Predictions of a model fitted to DFT for materials that may not exist (not first-principles results)

When Ba3Pd2Zn [Pnma] is calculated with ML-r²SCAN, the crystal binding energy relative to isolated atoms is 3.10 eV atom⁻¹.
When rhombohedral sodium strontium bismuth selenide NaSr$_{7}$Bi$_{3}$Se$_{3}$ [R3] is calculated with ML-DD-r2SCANH with spin-orbit coupling, the excess of the smallest direct bandgap over the fundamental bandgap at the DD-r2SCANH level is 0.000 eV.
When monoclinic zirconium aluminum vanadium germanide Zr$_{3}$Al$_{3}$VGe$_{22}$ [P2/m] is calculated with ML-r²SCAN, the maximum local magnetic moment is 1.61 Bohr magnetons.
When triclinic SrCeGd$_{11}$Cu$_{3}$O$_{24}$ [P1] is calculated with ML-r²SCAN, the band-gap shift per unit pressure is -1 meV/GPa.
When rhombohedral tantalum copper germanide TaCu$_{8}$Ge$_{3}$ [R3m] is calculated with ML-r²SCAN, the reflectivity for light of wavelength 633 nm is 65.3 %.
When Ba2FeAl3O8 [P21] is calculated with ML-r2SCAN+U, the isochoric specific heat capacity (298 K) is 0.476 kJ/(kg K).
We ran ML-HSE on cubic K$_{2}$AcAtO$_{6}$ [Fm$\bar{3}$m] and found that its estimated min. direct gap (incl. SOC) is 2.56 eV.
When tetragonal beryllium chromium oxide Be$_{15}$CrO$_{16}$ [P$\bar{4}$m2] is calculated with ML-r2SCAN+U, the single-crystal elastic constant C11 is 449 GPa.
When monoclinic Tm$_{3}$Si$_{2}$O$_{7}$Cl$_{3}$ [P2$_{1}$] is calculated with ML-r²SCAN, the piezoelectric coefficient d$_{33}$ maximized over crystal orientation is 4.1 pC/N.
When trigonal calcium nickel molybdenum oxide CaNiMo$_{2}$O$_{8}$ [P$\bar{3}$m1] is calculated with ML-HSE, the α$_{e}$ is 18.3 Å³ per formula unit.
We ran ML-r²SCAN on BaAg2GeS4 [I222] and found that its estimated change in band gap per unit volumetric strain is 1.80 eV.
When monoclinic C$_{8}$Cl$_{8}$FBrO$_{2}$ [P2$_{1}$/c] is calculated with ML-r2SCAN + SOC, the coefficient α of the linear-in-k spin splitting in the conduction band is 0.0000 eV Å.
We ran ML-r2SCAN+rVV10 on orthorhombic C$_{7}$H$_{4}$N$_{2}$O$_{2}$ [P2$_{1}$2$_{1}$2$_{1}$] and found that its estimated E$_{g}$^dir is 2.49 eV.
When Ca6Bi2SbP [P21/c] is calculated with ML-r2SCAN+rVV10, the highest zone-centre LO frequency is 303 1/cm.
We ran ML-r²SCAN on trigonal KAgSF$_{6}$ [P312] and found that its gap to the next-higher conduction band is 1.35 eV.
We ran ML-r²SCAN on hexagonal Nd3MnInS7 [P6_3] (at 300 K) and found that its median relaxation time τ of the heat carriers is 13.4 ps.
We ran ML-r2SCAN + SOC on monoclinic rubidium magnesium zinc sulfide Rb$_{2}$MgZn$_{2}$S$_{4}$ [C2/m] and found that its energy separation of the spin-split conduction bands is 0.0 meV.
When K2YScTe4 [P2/m] is calculated with ML-r2SCAN+rVV10 shifted to the HSE06 gap, the birefringence Δn at 589 nm is 0.45.
We ran ML-r²SCAN on rhombohedral Au$_{6}$Ge$_{2}$Si [R$\bar{3}$m] and found that its volumetric mass density is 13.5 g/cc.
We ran ML-r2SCAN+rVV10 on rhombohedral N$_{17}$H$_{19}$RuO$_{2}$ [R3m] and found that its electron DOS effective mass is 15.4 m_e.
When Sc16Al2C8Se3S3 [P4mm] is calculated with ML-r²SCAN, the single-crystal elastic constant C11 is 239 GPa.
When YNbO4 [P2/c] is calculated with ML-r2SCAN shifted to the HSE06 gap, the estimated optical absorption onset relative to E$_{g}$ is 0.316 eV.
We ran ML-r2SCAN+rVV10 on rhombohedral Mg$_{2}$SbTe [R3m] and found that its single-crystal elastic constant C13 is 28 GPa.
We ran ML-r2SCAN+rVV10 shifted to the HSE06 gap on AlCl2F [Immm] and found that its ideal PCE at 0.5 μm absorber thickness (direct transitions only) is 0.0 %.